Surrogate-model predictions

{"compound": "P-6m2 WC(10-10) on P42/mnm SnO2(101)", "method": "ML-predicted r2SCAN+rVV10", "remark": "this method failed a lab check: work of separation", "work of separation [J/m²]": 2.15}
{"compound": "Ti₃AlC(110) on XeF₄(102̄)", "method": "ML-predicted r2SCAN+rVV10", "remark": "this method failed a lab check: work of separation", "work of separation [J/m²]": 9.69}
{"compound": "SrTl(110) on Al₂TiO₅(010)", "method": "ML-predicted r2SCAN+rVV10", "remark": "this method failed a lab check: work of separation", "work of separation [J/m²]": 1.13}
{"compound": "PtSb(101̄1) on CoPt(100)", "method": "ML-predicted r2SCAN+rVV10", "work of separation [J/m²]": 2.92}